ML-DFT-r2SCAN gives Pt7TiGe2 (No. 139) an interband part of Im ε(ω) at a photon energy of 1.25 eV of 31.9.
ML-DFT-r2SCAN predicts that Ga2AlY6 (No. 12) has an interband part of Im ε(ω) at a photon energy of 1.25 eV of 29.2.
ML-DFT-r2SCAN predicts that Al7Ni4Ca3 (No. 12) has an interband part of Im ε(ω) at a photon energy of 1.25 eV of 31.5.
ML-DFT-r2SCAN gives SnNi2Al3Mg9 (No. 99) an interband part of Im ε(ω) at a photon energy of 1.25 eV of 45.6.
ML-DFT-r2SCAN gives Co2W (No. 71) an interband part of Im ε(ω) at a photon energy of 1.25 eV of 38.0.
ML-DFT-r2SCAN gives CdHg4Se5 (No. 82) an interband part of Im ε(ω) at a photon energy of 1.25 eV of 3.92.
ML-DFT-r2SCAN gives Rh4Ni9Cu3Al16 (No. 156) an interband part of Im ε(ω) at a photon energy of 1.25 eV of 15.5.
ML-DFT-r2SCAN gives Cu2NiMn (No. 119) an interband part of Im ε(ω) at a photon energy of 1.25 eV of 18.2.
ML-DFT-r2SCAN predicts that Pd12NbSc3 (No. 123) has an interband part of Im ε(ω) at a photon energy of 1.25 eV of 19.2.
ML-DFT-r2SCAN gives Mg3Ge2Ga (No. 65) an interband part of Im ε(ω) at a photon energy of 1.25 eV of 15.5.
ML-DFT-r2SCAN predicts that NbZn12Co2Ir3Ru (P-1) has an interband part of Im ε(ω) at a photon energy of 1.25 eV of 34.7.
ML-DFT-r2SCAN predicts that Ca3ZnSi3Ge2 (P-62m) has an interband part of Im ε(ω) at a photon energy of 1.25 eV of 18.8.
ML-DFT-r2SCAN predicts that Zn4AuS8 (No. 216) has an interband part of Im ε(ω) at a photon energy of 1.25 eV of 4.83.
ML-DFT-r2SCAN predicts that MgPtZn2 (P2/m) has an interband part of Im ε(ω) at a photon energy of 1.25 eV of 22.0.
ML-DFT-r2SCAN gives AuGaSr2 (No. 11) an interband part of Im ε(ω) at a photon energy of 1.25 eV of 20.9.
ML-DFT-r2SCAN gives Ti2PtGa2 (P4/mbm) an interband part of Im ε(ω) at a photon energy of 1.25 eV of 25.8.
ML-r2SCAN+rVV10 predicts that Ga2Eu3SrP10 (No. 69) has an interband part of Im ε(ω) at a photon energy of 1.25 eV of 4.80.
ML-DFT-r2SCAN gives Re4Ba12C12SeO (No. 139) an interband part of Im ε(ω) at a photon energy of 1.25 eV of 5.40.
ML-DFT-r2SCAN predicts that Au2CuMg (No. 123) has an interband part of Im ε(ω) at a photon energy of 1.25 eV of 8.2.
ML-r2SCAN+rVV10 predicts that BiTa2Te (No. 150) has an interband part of Im ε(ω) at a photon energy of 1.25 eV of 17.7.
ML-DFT-r2SCAN gives Ti2MnFeCu2Ga2 (P-4m2) an interband part of Im ε(ω) at a photon energy of 1.25 eV of 25.2.
ML-DFT-r2SCAN gives Cu4Ca2SiAs3 (No. 164) an interband part of Im ε(ω) at a photon energy of 1.25 eV of 11.1.
ML-DFT-r2SCAN gives Y2Si6PdPt11 (No. 1) an interband part of Im ε(ω) at a photon energy of 1.25 eV of 30.7.
ML-DFT-r2SCAN gives Al3ZnTi2 (No. 65) an interband part of Im ε(ω) at a photon energy of 1.25 eV of 25.2.
ML-DFT-r2SCAN predicts that YIrSi (P21/c) has an interband part of Im ε(ω) at a photon energy of 1.25 eV of 22.4.
ML-r2SCAN+rVV10 gives Cu3LaBa (No. 156) an interband part of Im ε(ω) at a photon energy of 1.25 eV of 28.3.
ML-DFT-r2SCAN predicts that In4ZnScMgTh (No. 123) has an interband part of Im ε(ω) at a photon energy of 1.25 eV of 40.2.
ML-DFT-r2SCAN predicts that Ir2Ba4LaCa (No. 38) has an interband part of Im ε(ω) at a photon energy of 1.25 eV of 17.2.
ML-DFT-r2SCAN predicts that AlZn3Pd4Sr2 (No. 115) has an interband part of Im ε(ω) at a photon energy of 1.25 eV of 28.7.
ML-DFT-r2SCAN predicts that ZnMn4SiC2 (No. 187) has an interband part of Im ε(ω) at a photon energy of 1.25 eV of 31.4.
ML-DFT-r2SCAN gives PtBaSb2 (No. 10) an interband part of Im ε(ω) at a photon energy of 1.25 eV of 18.5.
ML-DFT-r2SCAN gives La6Cr3Ga9BIr6 (No. 223) an interband part of Im ε(ω) at a photon energy of 1.25 eV of 25.6.